Estimates for ideal, clean interfaces

According to surrogate r2SCAN+rVV10, a bismuth (0001)/B-terminated yttrium diboride (0001) (aluminium diboride structure) stack (remark: this method has passed no lab check, and failed one on pairs that react) has a work of separation of 1.4 J/m2.
According to surrogate r2SCAN+rVV10, LaCu2 (10-10)/sodium chloride (110) (remark: this method failed a lab check: work of separation) has a work of separation of 0.5 J/m2.
At the surrogate r2SCAN+rVV10 level, Ag2BaSnSe4 (001)/Ba2OTe (001) shows a work of separation of 0.4 J/m2.
According to surrogate r2SCAN+rVV10, CuAu(101) on HfN(110) (rock salt structure) (remark: this method has passed no lab check, and failed one on pairs that react) has a work of separation of 3 J/m2.
According to surrogate r2SCAN+rVV10, thorium(IV) phosphide (110)/rhombohedral germanium telluride (11-20) has a work of separation of 1 J/m2.
At the surrogate r2SCAN+rVV10 level, a tantalum (110)/C-terminated ditungsten carbide (110) (ζ-Fe2N structure) stack (remark: this method has passed no lab check, and failed one on pairs that react) shows a work of separation of 4.7 J/m2.
At the surrogate r2SCAN+rVV10 level, Ti3B4 (001)/SrSi6N8 (110) (remark: this method failed a lab check: work of separation) shows a work of separation of 3.4 J/m2.
According to surrogate r2SCAN+rVV10, cesium bromide (100)/strontium hafnate (010) has a work of separation of 0.4 J/m2.